Ca₆Bi₆Te₁₀Se₅ (P3̄m1) by ML-r2SCAN+rVV10 shifted to the HSE06 gap → ordinary-ray index of refraction at a wavelength of 589 nm 4.89
CoP2O6 (P-31m) by ML-r2SCAN+U shifted to the HSE06 gap → ordinary-ray index of refraction at a wavelength of 589 nm 1.79
SrB2C2 (I4/mcm) by ML-r2SCAN shifted to the HSE06 gap → ordinary-ray index of refraction at a wavelength of 589 nm 3.36
Sr₈AuAs₅ (strontium gold arsenide) (I4̄) by ML-r2SCAN+rVV10 shifted to the HSE06 gap → ordinary-ray index of refraction at a wavelength of 589 nm 3.85
Y₃Ag₃HfSe₈ (yttrium silver hafnium selenide) (R3̄m) by ML-r2SCAN+rVV10 shifted to the HSE06 gap → ordinary-ray index of refraction at a wavelength of 589 nm 3.08
Zn2CaO4 (P4122) by ML-r2SCAN+U shifted to the HSE06 gap → ordinary-ray index of refraction at a wavelength of 589 nm 2.07
K₃NaZn₂H₈ (potassium sodium zinc hydride) (P3̄m1) by ML-r2SCAN shifted to the HSE06 gap → ordinary-ray index of refraction at a wavelength of 589 nm 1.74
K₃Na₂Y₅Te₅Se₅ (R3m) by ML-r2SCAN+rVV10 shifted to the HSE06 gap → ordinary-ray index of refraction at a wavelength of 589 nm 2.75
AlSbPtO6 (P42nm) by ML-r2SCAN+U shifted to the HSE06 gap → ordinary-ray index of refraction at a wavelength of 589 nm 2.18
Na₂CuRhBr₆ (sodium copper rhodium bromide) (P3̄m1) by ML-r2SCAN+rVV10 shifted to the HSE06 gap → ordinary-ray index of refraction at a wavelength of 589 nm 2.41
KAlSiO₄ (I4̄) by ML-r2SCAN shifted to the HSE06 gap → ordinary-ray index of refraction at a wavelength of 589 nm 1.51
KInO₂ (potassium indium oxide) (P6₃/mmc) by ML-r2SCAN shifted to the HSE06 gap → ordinary-ray index of refraction at a wavelength of 589 nm 1.92
Na-K-Au-Bi compound Na₃K₂AuBi₂ (R3̄m) by ML-r2SCAN+rVV10 shifted to the HSE06 gap → ordinary-ray index of refraction at a wavelength of 589 nm 3.35
sodium fluorotitanate (Na₂TiF₆) (P6₃mc) by ML-r2SCAN shifted to the HSE06 gap → ordinary-ray index of refraction at a wavelength of 589 nm 1.49
Ba₃VF₈ (barium vanadium fluoride) (R3̄m) by ML-r2SCAN+U+rVV10 shifted to the HSE06 gap → ordinary-ray index of refraction at a wavelength of 589 nm 1.56
TlMn4Sb3O12 (R3) by ML-r2SCAN shifted to the HSE06 gap → ordinary-ray index of refraction at a wavelength of 589 nm 2.16
CsAtBr₄ (I4/mcm) by ML-r2SCAN+rVV10 shifted to the HSE06 gap → ordinary-ray index of refraction at a wavelength of 589 nm 2.20
ZnCdSi2As4 (I-4) by ML-r2SCAN shifted to the HSE06 gap → ordinary-ray index of refraction at a wavelength of 589 nm 3.88
Ca₂InIrO₆ (calcium indium iridium oxide) (R3) by ML-r2SCAN shifted to the HSE06 gap → ordinary-ray index of refraction at a wavelength of 589 nm 2.08
BaFe₂Sb₂(PO₄)₆ (R3̄) by ML-r2SCAN+U shifted to the HSE06 gap → ordinary-ray index of refraction at a wavelength of 589 nm 1.70
barium manganese niobate (Ba₃MnNb₂O₉) (P4₃2₁2) by ML-r2SCAN+U shifted to the HSE06 gap → ordinary-ray index of refraction at a wavelength of 589 nm 2.22
Cu₂TlGaTe₄ (copper thallium gallium telluride) (I4̄) by ML-r2SCAN+rVV10 shifted to the HSE06 gap → ordinary-ray index of refraction at a wavelength of 589 nm 3.53
KMnCrF₆ (potassium manganese chromium fluoride) (P3̄1c) by ML-r2SCAN+U+rVV10 shifted to the HSE06 gap → ordinary-ray index of refraction at a wavelength of 589 nm 1.46
K₂Ti(OH)₆ (P3̄1m) by ML-r2SCAN+rVV10 shifted to the HSE06 gap → ordinary-ray index of refraction at a wavelength of 589 nm 1.72
KSnPCl6 (P-31c) by ML-r2SCAN+rVV10 shifted to the HSE06 gap → ordinary-ray index of refraction at a wavelength of 589 nm 2.06
Rb₂LiGaHgF₁₉ (P3̄1c) by ML-r2SCAN shifted to the HSE06 gap → ordinary-ray index of refraction at a wavelength of 589 nm 1.61
RbAg₂FeV₂O₈ (P3̄) by ML-r2SCAN+U shifted to the HSE06 gap → ordinary-ray index of refraction at a wavelength of 589 nm 2.24
MgAl₂TiO₆ (magnesium aluminum titanium oxide) (R3) by ML-r2SCAN shifted to the HSE06 gap → ordinary-ray index of refraction at a wavelength of 589 nm 1.98
SrB₉N (R3̄m) by ML-r2SCAN shifted to the HSE06 gap → ordinary-ray index of refraction at a wavelength of 589 nm 2.79
Li2PbGeSe4 (I-42m) by ML-r2SCAN shifted to the HSE06 gap + spin-orbit coupling → ordinary-ray index of refraction at a wavelength of 589 nm 3.56
NaLiCd₂Br₆ (sodium lithium cadmium bromide) (R3) by ML-r2SCAN shifted to the HSE06 gap + spin-orbit coupling → ordinary-ray index of refraction at a wavelength of 589 nm 1.99
gallium oxychloride (GaOCl) (P4/nmm) by ML-r2SCAN+rVV10 shifted to the HSE06 gap → ordinary-ray index of refraction at a wavelength of 589 nm 1.87